These calculated values have been blurred a little, so none is exact

Crystal	Space group	Case	Theory	Result
monoclinic HfO2	P21/c	Lu on Hf's site next to Ta on Hf's site	approximate HSE06 hybrid DFT	ε(0/−) − E<sub>v</sub> 4.83 eV
ordered Hf<sub>0.5</sub>Zr<sub>0.5</sub>O<sub>2</sub>	No. 7	complex formed by a N-for-O substitution and a Ti-for-Hf substitution, ordered alloy phase	approximate HSE06 hybrid DFT	ε(3+/+) − E<sub>v</sub> 1.69 eV